ML estimates for possibly hypothetical materials:

## stack with a mixed oxide of samarium (75%) and lanthanum (25%) between amorphous SiO2 and amorphous HfO2
ML-r²SCAN results
remark: a learned potential made the glass; this method failed a lab check; the HfO2 is largely crystalline
threshold shift: -0.537 V

## amorphous SiO2/HfO2 with an oxide layer of 75% La and 25% Sc
ML-r²SCAN results
remark: a learned potential made the glass; this method failed a lab check; the HfO2 is largely crystalline
threshold shift: -0.540 V

## stack with a mixed oxide of tin (75%) and uranium (25%) between amorphous SiO2 and amorphous HfO2
ML-r²SCAN results
remark: a learned potential made the glass; this method failed a lab check; the HfO2 is largely crystalline
threshold shift: -0.071 V

## stack with a mixed oxide of lanthanum (50%) and thulium (50%) between amorphous SiO2 and amorphous HfO2
ML-r²SCAN results
remark: a learned potential made the glass; this method failed a lab check; the HfO2 is largely crystalline
threshold shift: -0.456 V

## stack with a mixed oxide of scandium (75%) and aluminum (25%) between amorphous SiO2 and amorphous HfO2
ML-r²SCAN results
remark: a learned potential made the glass; this method failed a lab check; the HfO2 is largely crystalline
threshold shift: -0.073 V

## amorphous SiO2/HfO2 with an oxide layer of 75% Nb and 25% La
ML-r²SCAN results
remark: a learned potential made the glass; this method failed a lab check; the HfO2 is largely crystalline
threshold shift: -0.280 V

## stack with a mixed oxide of thorium (75%) and radium (25%) between amorphous SiO2 and amorphous HfO2
ML-r²SCAN results
remark: a learned potential made the glass; this method failed a lab check; the HfO2 is largely crystalline
threshold shift: -0.646 V

## stack with a mixed oxide of lithium (75%) and polonium (25%) between amorphous SiO2 and amorphous HfO2
ML-r²SCAN results
remark: a learned potential made the glass; this method failed a lab check; the HfO2 is largely crystalline
threshold shift: -1.076 V

## stack with a mixed oxide of ytterbium (75%) and lead (25%) between amorphous SiO2 and amorphous HfO2
ML-r²SCAN results
remark: a learned potential made the glass; this method failed a lab check; the HfO2 is largely crystalline
threshold shift: -0.446 V

## stack with a mixed oxide of molybdenum (50%) and ytterbium (50%) between amorphous SiO2 and amorphous HfO2
ML-r²SCAN results
remark: a learned potential made the glass; this method failed a lab check; the HfO2 is largely crystalline
threshold shift: -0.122 V

## stack with a mixed oxide of gallium (75%) and indium (25%) between amorphous SiO2 and amorphous HfO2
ML-r²SCAN results
remark: a learned potential made the glass; this method failed a lab check; the HfO2 is largely crystalline
threshold shift: 0.047 V

## amorphous SiO2/HfO2 with an oxide layer of 50% Sn and 50% W, at 10.9×10¹⁴ cations/cm²
ML-r²SCAN results
remark: a learned potential made the glass; this method failed a lab check; the HfO2 is largely crystalline
threshold shift: -0.218 V

## stack with a mixed oxide of niobium (75%) and bismuth (25%) between amorphous SiO2 and amorphous HfO2
ML-r²SCAN results
remark: a learned potential made the glass; this method failed a lab check; the HfO2 is largely crystalline
threshold shift: -0.341 V

## stack with a mixed oxide of barium (50%) and lanthanum (50%) between amorphous SiO2 and amorphous HfO2
ML-r²SCAN results
remark: a learned potential made the glass; this method failed a lab check; the HfO2 is largely crystalline
threshold shift: -1.063 V

## stack with a mixed oxide of aluminum (75%) and tin (25%) between amorphous SiO2 and amorphous HfO2
ML-r²SCAN results
remark: a learned potential made the glass; this method failed a lab check; the HfO2 is largely crystalline
threshold shift: 0.088 V